Rough figures, taken from calculations and perturbed at random

ZrHfO4 [Pc], aluminum–titanium complex (Al_{Zr}–Ti_{Hf}), long-range-ordered alloy | approximate hybrid DFT (HSE06) (remark: the host may rearrange around Al_Zr–Ti_Hf(+1)) | Eb ((Al_{Zr}-Ti_{Hf})^{+} from Al_{Zr}^{0} + Ti_{Hf}^{+}, positive if bound): 0.26 eV
α-BeO, vacancy–hydrogen complex (Va_{Be}–H_{i}) | approximate hybrid DFT (HSE06) | Eb (neutral defects, positive if bound): 7.85 eV